Surrogate-model predictions

crystal, functional, remark, result
CuZn(110) on B-ended W2B(001) (CuAl2 structure), estimated r²SCAN+rVV10, "this method has passed no lab check, and failed one on pairs that react", reversible work per unit area to separate the interface into two free surfaces 2.99 J/m2
PdGe (011) [Pnma]/PdCoO2 (01-15) [R-3m] junction, estimated r²SCAN+rVV10, -, work per unit area to separate the interface into two free surfaces 2.48 J/m2
TbTe (100) [Fm-3m]/HgF2 (100) [Fm-3m] junction, estimated r²SCAN+rVV10, this method failed a lab check: work of separation, work per unit area to separate the interface into two free surfaces 3.25 J/m2
Fm-3m Pt(110) on I4/mmm Gd2BiO2(001), estimated r²SCAN+rVV10, -, work per unit area to separate the interface into two free surfaces 4.12 J/m2
ZrNi3 (10-10) [P63/mmc]/In (110) [I4/mmm] junction, estimated r²SCAN+rVV10, -, work per unit area to separate the interface into two free surfaces 2.95 J/m2
VSi2 (0001) covered by Sb (0001), estimated r²SCAN+rVV10, "this method has passed no lab check, and failed one on pairs that react", reversible work per unit area to separate the interface into two free surfaces 1.25 J/m2
TaB2 (10-11) [P6/mmm]/Co (110) [Fm-3m] junction, estimated r²SCAN+rVV10, -, work per unit area to separate the interface into two free surfaces 3.59 J/m2
Ni3Ge (100) [Pm-3m]/NiMnSb (111) [F-43m] junction, estimated r²SCAN+rVV10, -, work per unit area to separate the interface into two free surfaces 4.25 J/m2
Ba(110) on OsB2(110) (ruthenium diboride structure), estimated r²SCAN+rVV10, "this method has passed no lab check, and failed one on pairs that react", reversible work per unit area to separate the interface into two free surfaces 2.03 J/m2
Ti3AlC (111) [Pm-3m]/ScPt3 (111) [Pm-3m] junction, estimated r²SCAN+rVV10, -, work per unit area to separate the interface into two free surfaces 5.16 J/m2
Ag (111) [Fm-3m]/Ru7B3 (0001) [P63mc] junction, estimated r²SCAN+rVV10, -, work per unit area to separate the interface into two free surfaces 3.1 J/m2
Pd (111) [Fm-3m]/Ca2V2O7 (001) [P-1] junction, estimated r²SCAN+rVV10, this method failed a lab check: work of separation, work per unit area to separate the interface into two free surfaces 0.98 J/m2
Co (110) [Fm-3m]/SiO2 (100) [P41212] junction, estimated r²SCAN+rVV10, this method failed a lab check: work of separation, work per unit area to separate the interface into two free surfaces 2.52 J/m2
TiRu (100) [Pm-3m]/TiAl3 (101) [I4/mmm] junction, estimated r²SCAN+rVV10, -, work per unit area to separate the interface into two free surfaces 4.57 J/m2
AlAs (111)A [F-43m]/La2GeI2 (0001) [R-3m] junction, estimated r²SCAN+rVV10, -, work per unit area to separate the interface into two free surfaces 0.26 J/m2
TaTe4 (100) [P4/mcc]/V3B4 (001) [Immm] junction, estimated r²SCAN+rVV10, -, work per unit area to separate the interface into two free surfaces 2.18 J/m2
Pnma BaCO3(101) on R-3m CaCN2(01-12), estimated r²SCAN+rVV10, -, work per unit area to separate the interface into two free surfaces 0.58 J/m2
TaMoN (001) [P4/nmm]/PdP2O6 (010) [Pmna] junction, estimated r²SCAN+rVV10, this method failed a lab check: work of separation, work per unit area to separate the interface into two free surfaces 1.58 J/m2
Sn-terminated Zr2SnC (0001) covered by CuZn (110), estimated r²SCAN+rVV10, "this method has passed no lab check, and failed one on pairs that react", reversible work per unit area to separate the interface into two free surfaces 2.25 J/m2
P6222 NbGe2(10-10) on R-3m ScAlCO(01-12), estimated r²SCAN+rVV10, this method failed a lab check: work of separation, work per unit area to separate the interface into two free surfaces 1.51 J/m2
NiAl (110) [Pm-3m]/CoGa (110) [Pm-3m] junction, estimated r²SCAN+rVV10, -, work per unit area to separate the interface into two free surfaces 3.86 J/m2
TiSi-terminated Ti5Si3 (0001) covered by Mo (110), estimated r²SCAN+rVV10, "this method has passed no lab check, and failed one on pairs that react", reversible work per unit area to separate the interface into two free surfaces 4.5 J/m2
V2C (110) [Pbcn]/ScBO3 (10-14) [R-3c] junction, estimated r²SCAN+rVV10, this method failed a lab check: work of separation, work per unit area to separate the interface into two free surfaces 2.14 J/m2
TiO (001) [C2/m]/MnF2 (101) [P42/mnm] junction, estimated r²SCAN+rVV10, this method failed a lab check: work of separation, work per unit area to separate the interface into two free surfaces 2.03 J/m2